A fitted model's guesses for possibly hypothetical materials (not simulated directly)

Q: What does ML-HSE06 give for interstitial N in Sr2CrN3 [P-1] (remark: further charges may be stable)?
A: The transition level above valence band (+1/0) is 0.45 eV.

Task: estimate the ML-HSE06 result for a Se antisite on the P site (SeP) in AgAl$_{2}$PSe$_{2}$ [I$\bar{4}$m2, tetragonal] (remark: further charges may be stable).
Answer: transition level above valence band (+1/0) 2.06 eV

Q: What does ML-r²SCAN with HSE06 band edges give for a S antisite on the Cu site (SCu) in KCuFe$_{2}$S$_{4}$ [Cc, monoclinic] (remark: further charges may be stable)?
A: The transition level above valence band (+1/0) is 0.62 eV.

Q: What does ML-r²SCAN+rVV10 with HSE06 band edges give for Cr on In's site in In7GaP8 [F-43m] (remark: further charges may be stable)?
A: The transition level above valence band (+1/0) is 0.37 eV.

Task: estimate the ML-r²SCAN with HSE06 band edges result for a P antisite on the In site (PIn) in ordered In$_{0.5}$Ga$_{0.5}$P [I$\bar{4}$2d, tetragonal] (remark: further charges may be stable).
Answer: transition level above valence band (+1/0) 1.12 eV

Task: estimate the ML-HSE06 result for an O self-interstitial (O$_{\mathrm{i}}$) in Ba$_{4}$Nb$_{2}$WO$_{12}$ [R3m, rhombohedral] (remark: further charges may be stable).
Answer: transition level above valence band (+1/0) 1.23 eV

Task: estimate the ML-r²SCAN with HSE06 band edges result for H substituting for O (HO) in olivine magnesium orthogermanate (remark: further charges may be stable).
Answer: transition level above valence band (+1/0) 4.02 eV

Q: What does ML-HSE06 give for a N-site vacancy (VN) in SiNH [Pca2$_{1}$, orthorhombic] (remark: further charges may be stable)?
A: The transition level above valence band (+1/0) is 3.17 eV.

Task: estimate the ML-HSE06 result for F on O's site in Bi2Mo3O12 [P21/c] (remark: further charges may be stable).
Answer: transition level above valence band (+1/0) 2.91 eV

Task: estimate the ML-DD-RSH-CAM result for I on Se's site in SiAs4Se2S6 [R-3] (remark: further charges may be stable).
Answer: transition level above valence band (+1/0) 1.75 eV

Q: What does ML-DD-RSH-CAM give for a S-site vacancy (VS) in ordered GaTe$_{0.75}$S$_{0.25}$ [P$\bar{3}$m1, trigonal] (remark: further charges may be stable)?
A: The transition level above valence band (+1/0) is 0.15 eV.

Q: What does ML-HSE06 give for Cr substituting for Cd (CrCd) in Cd$_{3}$Sr$_{4}$O$_{7}$ [Immm, orthorhombic] (remark: further charges may be stable)?
A: The transition level above valence band (+1/0) is 2.13 eV.